Estimates, from a fitted model

# ML-estimated phononic thermal conductivity [W/(m K)]
Co5B2: 6.5
AgSb0.42As0.58S2: 0.415
Sn6NiRu: 1.58
Nb0.86CrSb0.99Ge0.01: 5.6
Sb2PSn: 2.27
Al3.155Pt0.1334Cu0.0116Si (P63/mmc): 2.83
NaGaSb4: 1.14
GaHgSe2: 0.85
CePtIn3.7Zn0.3 (Cmcm): 1.80
BaZnCu2Te4: 0.96
Ag0.71InZn0.29Se2: 0.86
EuCaP2: 2.60
Yb0.564Sr0.376Fe4Sb12.07: 1.24
CdBi4Te7: 0.71
FeSi0.4Sb2Te0.6: 1.82
CuZnBa6Ge4: 0.89